Predictions of a model fitted to DFT for known or invented materials (not calculations).

ML-r²SCAN gives amorphous (Ge₀.₄₈Si₀.₃₂Ti₀.₂)O₂ (remark: a learned potential made the glass) a total dielectric constant (electronic + ionic) of 6.16.